HfGeSe3 (No. 148), neutral V_Ge, Ge-rich | ML-DFT (r2SCAN) | formation enthalpy 0.66 eV